Values estimated by a neural network for possibly hypothetical materials (not simulated directly).

Formula & Space group & Theory & Maximum energy harvesting figure of merit [GPa] \\
\hline
EuCoF$_{4}$ & Cc & ML-PBEsol+U & 6.26 \\
Ag$_{2}$MgSiSe$_{2}$S$_{2}$ & Fmm2 & ML-r2SCAN meta-GGA & 1.48 \\
Ag$_{3}$TaSe$_{3}$S & R3m & ML-r2SCAN meta-GGA & 0.10 \\
Mn$_{2}$FeNpO$_{6}$ & R3 & ML-r2SCAN+U and HSE06 & 4.69 \\